Task: estimate the ML-DFT-r2SCAN result for As-doped Cu at 500 K.
Answer: grain boundary segregation free energy -0.6 eV

Q: What does ML-r2SCAN+rVV10 give for FrRbS2 (Imm2) (at 300 K)?
A: The lattice thermal conductivity κl in the absence of isotopic disorder is 0.8 W/(m K).